Estimates from a network trained on simulations for materials that may not exist (not first-principles results):

ML-DFT-r2SCAN gives In5O5Cl in P21/m a static k value of 15.
ML-r2SCAN+U and HSE06 gives HgMnO2 in Pna21 a static k value of 11.
ML-DFT-r2SCAN predicts that RuSiO6 in P-1 has a static k value of 8.
ML-r2SCAN and r2SCAN+rVV10 gives MgCdSe2 in Pnma a static k value of 9.